Rough figures, taken from calculations and perturbed at random

Calculations on Na(i)^+1 in Al2O3 (θ-phase) with approximate r2SCAN yield an activation energy for migration (along [0 1 0]) of 0.39 eV. Calculations on migration of interstitial Pd in CdTe [F-43m] (zinc-blende, charge 0) with approximate r2SCAN yield a diffusion barrier (in all three dimensions) of 0.7 eV. Calculations on Ni interstitial, q = 0 in 4H-SiC with approximate r2SCAN yield an activation energy for migration (within the (0 0 1) plane) of 1.71 eV. With approximate HSE06, we obtain for interstitially diffusing Cr carrying total charge +1 in InP (zinc-blende, unpaired electrons: 5) a hopping barrier for long-range diffusion (in all three dimensions) of 0.79 eV. Calculations on Mo interstitial carrying total charge +4 in ZnO [P63mc] (wurtzite, unpaired electrons: 2) with approximate r2SCAN (remark: In r2SCAN a form with the displaced host atom further from the guest, or the host further rearranged, lies up to 0.8 eV below the lowest compact form) yield a long-range migration barrier (within the (0 0 1) plane) of 0.94 eV. With approximate HSE06, we obtain for the +1 state of the interstitial Co atom in Ge [Fd-3m] (diamond-cubic, unpaired electrons: 2) (remark: The search reached its limit of time before it had tried every likely hop, so a lower path is likelier than usual) a migration barrier (in all three dimensions) of 0.19 eV. With approximate r2SCAN, we obtain for In_int carrying total charge +1 in MgO [Fm-3m] (rock-salt) a long-range migration barrier (in all three dimensions) of 1.54 eV. With approximate r2SCAN, we obtain for interstitially diffusing Pd in the 0 charge state in Sc2O3 [Ia-3] (bixbyite) an activation energy for migration (in all three dimensions) of 0.33 eV. Calculations on P on Te moving with a neighbouring V_Te, q = -1 in ZnTe [F-43m] (zinc-blende) with approximate r2SCAN yield a long-range migration barrier (in all three dimensions) of 2.66 eV. Calculations on vacancy-mediated Sn_Hf (V_Hf partner) with charge -4 in monoclinic HfO2 with approximate r2SCAN yield a migration energy (along [0 0 1]) of 3.19 eV. Calculations on In_C + V_C complex carrying total charge +1 in diamond with approximate HSE06 (remark: At the highest saddle the closed shell isn't the lowest electronic state) yield an activation energy for migration (in all three dimensions) of 10.97 eV. Calculations on the Si interstitial carrying total charge +4 in Ga2O3 (β-phase) with approximate r2SCAN (remark: In r2SCAN a form with the displaced host atom further from the guest, or the host further rearranged, lies up to 0.2 eV below the lowest compact form) yield a long-range migration barrier (along [0 0 1]) of 1.38 eV. Calculations on interstitially diffusing Mo, q = +2 in wurtzite GaN (unpaired electrons: 2) with approximate r2SCAN yield a hopping barrier for long-range diffusion (within the (0 0 1) plane) of 1.01 eV. With approximate r2SCAN, we obtain for La_int(+3) in GaAs [F-43m] (zinc-blende) a diffusion barrier (in all three dimensions) of 1.89 eV.